ML estimates for known or invented materials

ML-r2SCAN+rVV10 run on LaMg(111) [Pm-3m] on PdSb2(100) [Pa-3] (remark: this method failed a lab check) finished: work of separation (WoS) = 2.52 J/m2
ML-r2SCAN meta-GGA run on (10-14) AgSn2(VS4)3 surface (R-3c), from the bulk band edges finished: VBM depth below vacuum = 6.01 eV
ML-r2SCAN meta-GGA run on (010) SnTa4O11 surface (P2/c) finished: E_surf = 0.66 J/m2
ML-r2SCAN meta-GGA run on S4B3 (I-43d) finished: elastic shear modulus = 23.3 GPa
ML-r2SCAN with HSE06 band edges run on PtTe2 in contact with AlN(10-10) (remark: this method failed a lab check) finished: electron barrier height = 2.83 eV
ML-r2SCAN+rVV10 run on HgIn(CO3)2 (R-3), (0001) surface finished: VBM depth below vacuum = 6.21 eV
ML-r2SCAN meta-GGA run on Pd2RhZn3 (R-3m) finished: predicted electronic band gap = 0.00 eV
ML-r2SCAN meta-GGA run on Sc2NiIr6Pt11 (Cm) finished: plasma frequency ω_p = 3.35 eV
ML-r2SCAN meta-GGA run on Sr2SPt3Ga4 (P-4m2) finished: plasma frequency ω_p = 4.24 eV
ML-r2SCAN meta-GGA run on In3Al on amorphous Al2O3 (remark: a learned potential made the glass; this method failed a lab check) finished: metal gate effective work function = 3.86 eV
ML-r2SCAN+rVV10 run on K9Sc6B7Se24 (C2/m) finished: predicted electronic band gap = 1.64 eV
ML-r2SCAN on a learned potential's paths run on SmIr3O6 (Ia-3), O vacancy migration, ion charge: -2, path: the easiest finished: activation barrier for hopping = 1.70 eV